Compound & Space group & Case & Functional & Remark & Result \\
\hline
monolayer α-In2Se3 (octahedral In down) on Cd(10-10) & - & - & ML-r2SCAN+rVV10 & - & work of separation without relaxation 0.52 J/m^2 \\
EuCr(AsO4)2 & C2/c & - & ML-r2SCAN+U & - & predicted energy band gap 0.00 eV \\
K0.5Na0.5SbO3–CaZrO3 heterointerface, (001) orientation, at the in-plane lattice constant of CaZrO3 & - & - & an ML model of a dielectric-dependent hybrid with spin–orbit coupling & this method failed a lab check & conduction-band edge of CaZrO3 above that of K0.5Na0.5SbO3 3.95 eV \\
Cu7Pd2Si2(11-1) surface & C2/m & - & ML-r²SCAN & - & DFT-r2SCAN OOH adsorption energy 3.15 eV \\
Be4RhSiC4(102) surface & P-4m2 & - & ML-r²SCAN & - & surface energy 1.52 J/m^2 \\
HfO2(010) [Pbca] covered by orthorhombic PtSi(011) & - & - & ML-r2SCAN+rVV10 with HSE06 band edges & this method failed a lab check & Schottky barrier height for electrons 1.43 eV \\
SrCo(CO3)2 & P-1 & (011) surface, from the bulk band edges & ML-HSE06 & - & valence band maximum below the vacuum level 6.58 eV \\
Tl2SrInCl5 & Cmc21 & - & ML-r2SCAN+rVV10 & - & effective mass of holes 1.75 m_e \\
Sr3Mg2ZnGe3 & P21/c & neutral V_Ge center, Ge-rich & ML-r²SCAN & - & formation energy 2.57 eV \\
a-GeBSe (atomic ratio Ge:B:Se = 2:7:91) & - & - & ML-r2SCAN with HSE06's shift & a learned potential made the glass; this method failed a lab check & predicted optical band gap E_g from the Tauc plot 1.53 eV \\
rock-salt MgO(100) covered by hexagonal Hf(10-10) & - & - & ML-r2SCAN+rVV10 with HSE06 band edges & this method failed a lab check & Schottky barrier height for electrons 2.04 eV \\
Y7PrV8O32 & I-4 & (100) surface & ML-r²SCAN & - & surface energy 0.89 J/m^2 \\
Sc6UO12 & P-4m2 & - & ML-r²SCAN & - & ε_s 21.4 \\
Sc5Te8 & R-3m & - & ML-r²SCAN & - & predicted energy band gap 0.00 eV \\
Cd(0001) on YB-ended YB2(11−21) (aluminium diboride structure) & - & - & ML-r2SCAN+rVV10 & this method failed a lab check & interfacial work of separation 1.69 J/m^2 \\
amorphous Sb70Ti30 oxide & - & - & an ML model of a learned potential & - & volumetric mass density 4.39 g/cm³ \\
film of InSe(0001) [P-6m2] on orthorhombic TiGe2(111) & - & - & ML-r2SCAN+rVV10 & this method failed a lab check & interfacial work of separation 0.31 J/m^2 \\
AgCuSbO4 & Imma & - & ML-r²SCAN & without LO-TO splitting & highest-frequency Γ mode without LO–TO splitting 666 cm-1 \\
orthorhombic Ag3PS4(010) covered by γ′-Cu3Al(001) & - & - & ML-r2SCAN+rVV10 with HSE06 band edges & this method failed a lab check & Schottky barrier height for electrons 1.21 eV \\
NbB on H-terminated diamond(111) & - & - & ML-r2SCAN with HSE06 band edges & this method failed a lab check & Schottky barrier height for electrons 4.36 eV \\
CuIrTeSe & Cc & - & ML-DD-r2SCANH with spin-orbit coupling & - & predicted energy band gap 0.50 eV \\
I4122 CdAs2(100) on F-43m BeS(110) & - & - & ML-r2SCAN+rVV10 with HSE06 band edges & - & valence-band edge of CdAs2 above that of BeS 2.09 eV \\
ZrIr2Pd & P4/mmm & - & ML-r²SCAN & - & shear modulus G 140 GPa \\
film of fcc Pt(100) on cubic YZn(100) & - & - & ML-r2SCAN+rVV10 & this method failed a lab check & interfacial work of separation 5.20 J/m^2 \\